Predictions of a model fitted to DFT for possibly hypothetical materials (not calculations)

According to ML-DFT-HSE06, amorphous germanium-silicon-arsenic (25 at.% Ge, 42 at.% Si and 33 at.% As) (remark: a learned potential made the glass) has an estimated electronic band gap ignoring tail states of 1.86 eV.

According to an ML model of the study of a defect (r2SCAN+rVV10, against HSE06's band edges), a Co substitutional on Si in SiTeS in P2₁/c (remark: further charges may be stable) has a defect formation energy at mid-gap under the most favorable growth conditions of 2.04 eV.

At the ML-r2SCAN+rVV10 level, Pt2AuBi4 in Fd-3m shows a bulk modulus of 93 GPa.

At the ML-r2SCAN+rVV10 level, Sn₆Sr₉RbPo₂As₁₃ in P2₁/c shows a heat of formation of -0.94 eV atom⁻¹.

According to ML-DFT-HSE06, NaGe₁₀MoS₈Se₄ in P3m1 has an estimated Eg of 0.86 eV.

According to ML-DFT-r2SCAN, Ca₅Ba₉I₁₆ in R-3m has a modulus of elasticity in shear of 9.3 GPa.

At the ML-DFT-r2SCAN level, amorphous cobalt-tantalum-niobium-nitrogen (35 at.% Co, 24 at.% Ta, 15 at.% Nb and 26 at.% N) (remark: a learned potential made the glass; the modulus is about 15% above a fully relaxed glass's) shows a Young's modulus E of 184 GPa.

According to ML-r2SCAN+U, Sr₂Ba₂K₃O₃₁ in Pnma (at 300 K) has an isotopically pure lattice thermal conductivity of 0.81 W/mK.

At the ML-r2SCAN, quasi-harmonic to first order level, Ru₃Al₃ThC₄ in Cm shows a mean linear thermal expansion coefficient at room temperature from r2SCAN of 5.5 ppm/K.

At the ML-r2SCAN+rVV10 level, amorphous Co68Te32 oxide (remark: a learned potential made the glass) shows a Young's modulus E of 69 GPa.

According to ML-DFT-r2SCAN, a-La-Sr-Si-O (cation ratio La:Sr:Si = 52:35:13) (remark: a learned potential made the glass) has an estimated band gap including tail states of 3.67 eV.

At the ML-DFT-r2SCAN level, C₃H₃Cu₃I₃N₃ in Pnma (at 300 K) shows an isotopically pure lattice thermal conductivity of 0.95 W/mK.

At the ML-r2SCAN with HSE06 band edges level, a Li substitutional on Mg in Zn₃MgO₄ in Cm (remark: further charges may be stable) shows a (0/-1) acceptor level above the valence band of 0.78 eV.

According to ML-r2SCAN+rVV10, Pt(001) deposited on AlPO₄(10−12) (remark: this method failed a lab check) has an interfacial work of separation of 0.68 J/m^2.

According to ML-DFT-r2SCAN, amorphous ZrO₂ covered by largely disordered Zn₃Nb, with 4.5 interfacial O atoms per nm² (remark: a learned potential made the glass; this method failed a lab check) has an EWF of 4.20 eV.

At the ML-DFT-r2SCAN level, amorphous Ge63S9Se12Te16 (remark: a learned potential made the glass) shows an ε(0) of 24.5.

At the ML-r2SCAN+U and HSE06 level, MnCdAl₂O₆ in C2/m shows an εs of 10.8.

At the ML-GW (G0W0@r2SCAN) level, Cd8Hg4Te3S9 in P1 shows an estimated Eg of 1.38 eV.

At the ML-DFT-r2SCAN level, orthorhombic dicalcium germanide shows an electronic contribution to the dielectric constant of 12.9.

According to ML-r2SCAN+rVV10, amorphous Si63La24P13 oxide (remark: a learned potential made the glass) has a density of 3.39 g/cm3.

At the ML-DFT-HSE06 level, a Br substitutional on Te in magnesium ditelluride in Pa-3 (remark: further charges may be stable) shows a (0/-1) acceptor level above the valence band of 0.87 eV.

According to ML-DFT-r2SCAN, ammonium beryllium phosphate in Pna2₁ has a bulk modulus of 68 GPa.

At the ML-DFT-r2SCAN level, paired Cd-on-Zr and Zr-on-Cd antisites in Zr₃Cd₂S₈ in C2/m (charge: 0) shows an E_f (close antisite pair) of 0.90 eV.

According to ML-r2SCAN with HSE06 band edges, a vacant Li site in InTlLi₂Se₄ in P-1 (in the growth that favours it most) (remark: further charges may be stable) has a formation energy with the Fermi level at midgap of 0.80 eV.

At the ML-DFT-r2SCAN level, NbRh3 on AlSb(001) shows a specific interface energy γi of 0.11 J/m^2.

According to ML-DFT-r2SCAN, IrPtSrO₆ in P-31c (at 300 K) has an isotopically pure lattice thermal conductivity of 8.1 W/mK.

According to ML-r2SCAN+rVV10 with HSE06 band edges, a F substitutional on Se in CdMgSe₂ in P3m1 (in the growth that favours it most) (remark: further charges may be stable) has a formation energy with the Fermi level at midgap of 1.13 eV.

According to ML-DFT-r2SCAN, a-B₄₅.₁O₂₉.₇N₂₅.₃ (remark: a learned potential made the glass) has an ε(0) of 4.54.

According to ML-r2SCAN, quasi-harmonic to first order, V₃Cr₃SbSn in Ia-3 has a mean linear thermal expansion coefficient at room temperature from r2SCAN of 13.2 ppm/K.

At the ML-DFT-r2SCAN level, TbCsGeO₄ in Pnma (at 300 K) shows an isotopically pure lattice thermal conductivity of 2.55 W/mK.

At the ML-r2SCAN with hybrid band edges level, amorphous Dy0.8Al0.2O1.5 on 4H-SiC (remark: a learned potential made the glass; this method failed a lab check; 4f levels left out) shows a conduction band offset (CBO, barrier for electrons) of 0.20 eV.

According to ML-DFT-HSE06, Mn on Y's site in YBiO2Se in P21/m (remark: further charges may be stable) has a (+1/0) donor level above the valence band of 0.01 eV.